Estimates, from a fitted model

Columns: ML-estimated static dielectric constant; ML-estimated shear modulus [GPa]; ML-estimated Debye temperature [K]; ML-estimated thermal conductivity [W/(cm K)]
Sr3GdSb3O12: 15.3, 73, 450, 0.0178
BeFeGeO4(OH): 10.4, 61, 580, 0.054
LaHS: 16.6, 47, 360, 0.0314
F: 2.82, 3.5, 160, 0.0233
SrRhI: 12.4, 18, 170, 0.051
lanthanum orthoantimonate (LaSbO4) (C2/c, No. 15): 14.9, 50, 390, 0.0386
HoC4NO10: 4.59, 13, 290, 0.0261
Be0.33Ca0.67O: 11.1, 64, 630, 0.066